# Output of a DFT surrogate for known or invented materials (not first-principles results)

| Crystal | Space group | Case | Method | Remark | Result |
|---|---|---|---|---|---|
| KDyTh2O6 (110) | C2/c, #15 | from the bulk band edges | ML-r2SCAN | 4f levels left out | E_vac − E_VBM 4.99 eV |
| GdScB2O6 | R-3, #148 | H at an interstitial site (H_i) | ML-r2SCAN with HSE06 band edges | further charges may be stable | (+1/0) thermodynamic transition level above the valence band edge 4.16 eV |
| rock-salt KI(100)/cubic Lu2O3(100) stack | - | - | ML-r2SCAN+rVV10 with HSE06 band edges | - | valence band offset (KI relative to Lu2O3) 0.52 eV |
| LaGaWO6 | P63/m | - | ML-HSE06 | - | predicted band-gap energy 4.53 eV |
| CoSi2(110)/GeS monolayer | - | - | ML-r2SCAN+rVV10 with HSE06 band edges | this method failed a lab check | Schottky barrier Φ_n 1.23 eV |
| BL P2Te3 | - | - | ML-r2SCAN+rVV10 | this method failed a lab check | separation energy per unit area 0.329 J/m^2 |
| CoSi2(110)/ZrS2 monolayer | - | - | ML-r2SCAN+rVV10 with HSE06 band edges | this method failed a lab check | Schottky barrier Φ_n 0.43 eV |
| amorphous Ti89Ca11 oxynitride with 15% N | - | - | ML-r2SCAN+rVV10 | a learned potential made the glass | formation energy relative to the pure elements -3.06 eV atom⁻¹ |